compound & space group & functional & result \\
\hline
Cu2ZrSi & Fm-3m & ML-PBEsol with spin–orbit coupling & bulk resistivity at room temperature 34 μΩ·cm \\
BiZr₃Te₂ (211) & F4̄3m & ML-r²SCAN & work function Φ 3.6 eV \\